The following values are all machine-learning estimates of the named functional's results, rather than calculations or measurements. Some random noise has been added.

The relaxed film-substrate work of separation for Cr(110) bonded to HfO2(111) (baddeleyite structure) with N at an areal density of 10.3 nm^-2 in between (remark: this method failed a lab check: a work of adhesion's change between two substrates), according to ML-predicted r2SCAN+rVV10, is 1.4 J/m².
Turning to Na(110) in contact with fluorite-type SrF2(111) across an interface containing 7.0 atoms of B per square nanometre (remark: this method failed a lab check: a work of adhesion's change between two substrates), the ML-predicted r2SCAN+rVV10 relaxed adhesion energy (work per area to split the interface, minimized over which surface keeps the impurity) amounts to about 0.4 J/m2.
System: an overlayer of Sn(100) on Hf-ended HfB2(0001) (aluminium diboride structure) with C impurities at 5.9e14 cm⁻² at the buried interface (remark: this method has passed no lab check, and failed one on pairs that react); functional: ML-predicted r2SCAN+rVV10; relaxed work of separation (impurity left on the energetically preferred surface): 2.6 J/m2.
Based on ML-predicted r2SCAN, the relaxed film-substrate work of separation for an interface holding Mn at a dose of 5.0e14 cm^-2 between In(101) and β-YF3-type YF3(111) (remark: not checked against measurements) is estimated at 0.5 J/m2.
Going by ML-predicted r2SCAN, the work of separation for the Al(111)-on-TaB(111) (CrB structure) interface carrying 6.1 atoms/nm² of F (remark: not checked against measurements) should be about 2.0 J/m2.
If you need the relaxed separation work (lower of the values for leaving the impurity on the film or on the substrate) for Sn(100)/W-ended WC(0001) (tungsten carbide structure) with S at a coverage of 0.40 ML between film and substrate (remark: not checked against measurements), ML-predicted r2SCAN gives 0.9 J/m².
For the interfacial work of separation of W(110) on anti-CdI2-type Ta2C(01-11) with F at an areal density of 3.4 nm^-2 between them (remark: not checked against measurements), ML-predicted r2SCAN yields 1.8 J/m2.
Our ML-predicted r2SCAN+rVV10 estimate of the relaxed adhesion energy (work per area to split the interface, minimized over which surface keeps the impurity) for Mg(0001) on Ti-ended 211 MAX-type Ti2AlN(0001) with F at 0.92 monolayer coverage between them (remark: this method has passed no lab check, and failed one on pairs that react) is 0.4 J/m².
The value we adopt for the ML-predicted r2SCAN relaxed work of separation (impurity left on the energetically preferred surface) of the Sn(100)/LaOBr(001) (matlockite structure) interface after the addition of H at a dose of 7.8e14 cm^-2 (remark: not checked against measurements) is 0.0 J/m2.
Method: ML-predicted r2SCAN+rVV10; property: relaxed separation work; structure: the interface between Nb(110) and Ru-ended RuSi(111) (caesium chloride structure) containing 1/2 ML of Cr (remark: this method has passed no lab check, and failed one on pairs that react); value: 4.6 J/m2.
With exchange and correlation described by ML-predicted r2SCAN+rVV10, the impurity-modified work of separation for Al-ended 211 MAX-type Ti2AlN(0001) covered first with H at an areal density of 4.4 nm^-2 and then with In(101) (remark: this method has passed no lab check, and failed one on pairs that react) is 1.1 J/m².
Applied to the Ag(111)/N-ended ε-Fe2N-type Ta2N(-12-11) interface with 0.60 ML of Cr (remark: not checked against measurements), ML-predicted r2SCAN gives the relaxed work of separation (impurity left on the energetically preferred surface) as 2.5 J/m².
